Please note that all values here are machine-learned estimates of the indicated method's results, not actual calculations or measurements. Some random noise has been added.

Applied to an interface between Yb and Si(111) containing the Zn-on-Si substitution (remark: an idealized interface), estimated r2SCAN gives the interfacial segregation energy as -1.4 eV.
Estimated r2SCAN puts the minimum segregation energy (interface minus semiconductor interior, at the most favourable site) for Zn at an interstitial site at the interface of Ge(111) with an overlayer of NiSi (remark: an idealized interface) at -2.3 eV.
The estimated r2SCAN result for the interfacial dopant segregation energy of Mg on a host lattice site at the interface that Si(111) forms with PtSn (remark: an idealized interface) is -3.47 eV.
At the estimated r2SCAN level, the segregation energy (best interface site versus semiconductor bulk, negative values favour pile-up) for one Au atom in an interstitial position sitting between the Be film and the Si(110) surface (remark: an idealized interface) is -2.1 eV.
Result for a single Li interstitial at the junction of NiP3 and Si(110) (remark: an idealized interface), estimated r2SCAN level, interfacial segregation energy (energy at the preferred interface site, taking the semiconductor interior as zero): -0.69 eV.
Result for an extra Ta atom between lattice sites at the junction of Ru2Si (Co2Si type) and SiGe(110) (remark: an idealized interface), estimated r2SCAN level, dopant segregation energy: -2.2 eV.
Result for an interstitial Fe atom at the amorphous Al2Mg2O5/Si(001) interface (remark: an idealized interface; a learned potential made the glass), estimated r2SCAN level, dopant segregation energy (best interface site relative to the semiconductor interior, negative if the interface is preferred): 0.2 eV.
Turning to the Ca/Si(001) interface with the Sc interstitial (remark: an idealized interface), the estimated r2SCAN best-site segregation energy (interface minus semiconductor interior) amounts to -1.0 eV.
With exchange and correlation described by estimated r2SCAN, the best-site segregation energy (interface minus semiconductor interior) for Bi occupying one Si site at the Si(111) face beneath a layer of Mg (remark: an idealized interface) is -1.8 eV.
We consider one Fe atom in an interstitial position at the LaGe/Si(001) interface (remark: an idealized interface), for which the estimated r2SCAN dopant segregation energy (positive if the dopant prefers the semiconductor interior to every interface site) is -1.53 eV.
The segregation energy (dopant energy at the best interface site minus that inside the semiconductor) for an extra Zr atom between lattice sites at the buried interface of La-covered Si(111) (remark: an idealized interface), according to estimated r2SCAN, is -2.2 eV.
Question: For C at an interstitial site placed at the Nb3Ge-on-Si(111) interface (remark: an idealized interface), what is the segregation energy in estimated r2SCAN? Answer: -3.83 eV.
